{"compound": "hexagonal CuCoO2", "space_group": "P63/mmc", "system": "(0001) slab", "method": "ML-r²SCAN+U", "occupied surface-state level above the bulk VBM [eV]": 0.34}
{"compound": "triclinic Zn3In2O6", "space_group": "P1", "system": "(110) slab", "method": "ML-r2SCAN meta-GGA", "occupied surface-state level above the bulk VBM [eV]": 0.22}
{"compound": "cubic Cs2Se", "space_group": "Fm-3m", "system": "(331) slab", "method": "ML-r²SCAN+rVV10", "occupied surface-state level above the bulk VBM [eV]": 0.22}
{"compound": "tetragonal Sr2OTe", "space_group": "P4/nmm", "system": "(100) slab", "method": "ML-r²SCAN+rVV10", "occupied surface-state level above the bulk VBM [eV]": 0.31}
{"compound": "trigonal Ba6BiAl(BO3)6", "space_group": "P-3m1", "system": "(01-11) slab", "method": "ML-r2SCAN meta-GGA", "occupied surface-state level above the bulk VBM [eV]": 0.8}
{"compound": "PbO2", "space_group": "Fm-3m", "system": "(111) surface", "method": "ML-r2SCAN meta-GGA", "occupied surface-state level above the bulk VBM [eV]": 0.20}
{"compound": "monoclinic Te6S3O20", "space_group": "Pm", "system": "(11-1) slab", "method": "ML-r2SCAN meta-GGA", "occupied surface-state level above the bulk VBM [eV]": 0.22}
{"compound": "tetragonal ordered MgTe0.2S0.8", "space_group": "I-4m2", "system": "(100) slab", "method": "ML-r²SCAN+rVV10", "occupied surface-state level above the bulk VBM [eV]": 0.17}
{"compound": "trigonal Ca3ZnTa2O9", "space_group": "P-3m1", "system": "(10-11) slab", "method": "ML-r2SCAN meta-GGA", "occupied surface-state level above the bulk VBM [eV]": 0.24}
{"compound": "tetragonal Ca2FeO3F", "space_group": "P4/nmm", "system": "(101) slab", "method": "ML-r²SCAN+U", "occupied surface-state level above the bulk VBM [eV]": 0.17}
{"compound": "trigonal NF3", "space_group": "P-3", "system": "(01-11) slab", "method": "ML-r2SCAN meta-GGA", "occupied surface-state level above the bulk VBM [eV]": 0.22}
{"compound": "PtGa2SiS6", "space_group": "P-4", "system": "(110) surface", "method": "ML-r2SCAN meta-GGA", "occupied surface-state level above the bulk VBM [eV]": 0.25}
{"compound": "tetragonal LaSeF", "space_group": "P4/nmm", "system": "(101) slab", "method": "ML-r2SCAN meta-GGA", "occupied surface-state level above the bulk VBM [eV]": 0.23}
{"compound": "Cr2Se3", "space_group": "P-31c", "system": "(10-10) surface", "method": "ML-r2SCAN meta-GGA", "occupied surface-state level above the bulk VBM [eV]": 0.23}
{"compound": "orthorhombic ordered K0.5Na0.5CuTe0.5S0.5", "space_group": "Pmmn", "system": "(011) slab", "method": "ML-r²SCAN+rVV10", "occupied surface-state level above the bulk VBM [eV]": 0.25}
{"compound": "monoclinic Ba2CoGe2O7", "space_group": "C2/c", "system": "(001) slab", "method": "ML-r²SCAN+U", "occupied surface-state level above the bulk VBM [eV]": 0.41}